Learned estimates of DFT results for materials that may not exist (not first-principles results)

With ML-r2SCAN meta-GGA, we obtain for the monoclinic NaLaS2(11-1) surface (space group C2/m) an ionization potential (IP) of 5.25 eV.
With ML-r2SCAN+U, we obtain for the tetragonal LiZnO2(001) surface (space group P-4m2) an ionization potential (IP) of 5.48 eV.
With ML-r2SCAN meta-GGA, we obtain for the (33-1) surface of HfTi2O6 (space group Cc) an ionization potential (IP) of 7.43 eV.
Calculations on the (110) surface of Rb2SrBeH6 (space group Cmc21) with ML-r2SCAN meta-GGA yield an ionization potential (IP) of 4.42 eV.